Estimates, from a fitted model

# ML-estimated Young's modulus [GPa]; ML-estimated bulk modulus [GPa]; ML-estimated formation enthalpy [eV/atom]
Bi0.98Au0.02 (Fm-3m, no. 225) 35.5 40 0.01
NbCoSb 181 160 -0.32
Ca4ZrGe5NiIn 105 65 -0.70
Ti2CSe 264 170 -1.2
Nd3Ag2SnRh3O12 139 150 -2.0
Ti0.3W0.7C 521 370 -0.41
Ti0.73Hf0.27N 442 290 -1.8
Lu3V3Os 99 100 -0.18
SmAl9Si2Ni7 210 130 -0.61
TiC0.16N0.84 466 290 -1.7
AlFe3O 245 180 -0.80
Co3Sn2 177 150 -0.09
Fe2.92Ge1.08N0.86 223 190 -0.14
Te0.6Mn0.4 48.2 30 -0.43
Ta0.54Ru0.037Fe0.333Al0.09 260 220 -0.21
In0.95Sn0.05 23.6 41 -0.03
CdH6Pd3C4 37.2 36 0.01
P12H14Ge6Ni 40.2 23 -0.06
TbP2 131 80 -1.2
Pr2Ti2O7 (praseodymium titanate) 218 170 -3.6
Al1.75B0.25O3 218 170 -3.4
TbSbPd 114 100 -1.2
TmSbO4 183 170 -2.7
Sm0.05Ti0.95N0.98 442 290 -1.8